# A fitted model's guesses for known or invented materials (not calculations)

1. B1 Ba3 N3 (Pmma): ML-r²SCAN effective mass of holes 1.36 m₀
2. Ca2 Hg1 P6 S21 Zn3 (C2): ML-r2SCAN+U effective mass of holes 2.84 m₀
3. Mg2BN2Br (C2/c): ML-r²SCAN effective mass of holes 2.41 m₀
4. Cd1 Ge2 O6 Sr1 (C2/c): ML-r²SCAN effective mass of holes 3.07 m₀
5. Ba3 Sb3 Y1 (C2/c): ML-r2SCAN+rVV10 effective mass of holes 0.49 m₀
6. As1 Ca2 N1 Zn1 (P2$_1$/m): ML-r²SCAN effective mass of holes 0.291 m₀
7. Cs2Ca2P3 (C2/m): ML-r2SCAN+rVV10 effective mass of holes 1.65 m₀
8. Ag1 Br4 K3 (Cmmm): ML-r2SCAN+rVV10 effective mass of holes 4.2 m₀
9. C$_{13}$H$_{14}$N$_2$ (P$\bar{1}$): ML-r2SCAN+rVV10 effective mass of holes 7.3 m₀
10. Al1 Ba1 Mg2 Sb3 (C2/m): ML-r2SCAN+rVV10 effective mass of holes 0.48 m₀
11. Ag1 Lu1 O8 Se2 (P$\bar{3}$m1): ML-r²SCAN effective mass of holes 9.6 m₀
12. Ag1 Al4 O7 (C2/m): ML-r²SCAN effective mass of holes 3.5 m₀
13. Mn1 O5 Si1 V1 (P2/c): ML-r2SCAN+U effective mass of holes 7.4 m₀
14. Cr1 Lu3 O21 Sc10 (I$\bar{4}$): ML-r²SCAN effective mass of holes 21.2 m₀
15. Ag2 Hg1 S4 Si1 (I$\bar{4}$2m): ML-r²SCAN effective mass of holes 1.08 m₀
16. Co1 Ga3 N4 (P2$_1$/m), carriers: holes: ML-HSE06 with spin-orbit coupling where it matters, averaged at 300 K, over all directions ⟨m$_h$*⟩ (HSE06) 1.72 m₀
17. Ge4 Mg1 S2 Se3 (P2$_1$/m): ML-r²SCAN effective mass of holes 0.50 m₀
18. Cd1 Na2 O4 Pt1 (P2/m): ML-r²SCAN effective mass of holes 1.68 m₀
19. K2Al2Se(PSe4)2 (P-1): ML-r²SCAN effective mass of holes 2.01 m₀
20. Ge2 O4 Sn1 (P4$_2$/mbc): ML-r²SCAN effective mass of holes 1.61 m₀
21. Ir1 O1 P1 (Pbca): ML-r²SCAN effective mass of holes 0.83 m₀
22. As1 La1 Mn1 O6 (P312): an ML model of a calculation of effective masses (r2SCAN on HSE06's structure, without spin-orbit coupling) average effective mass of holes 5.7 m₀
23. As24 Ca13 In10 Sr6 (P1): ML-r2SCAN+rVV10 effective mass of holes 0.64 m₀
24. magnesium molybdate (C2/m): ML-r²SCAN effective mass of holes 7.5 m₀